ML-r2SCAN+rVV10 shifted to the HSE06 gap gives As9H10O2 (P2_1, #4) a birefringence Δn at long wavelengths of 0.160.

ML-r2SCAN predicts that K3NpCdGa2Se8 (P21/c) has a Fröhlich polaron constant α of conduction electrons of 4.2.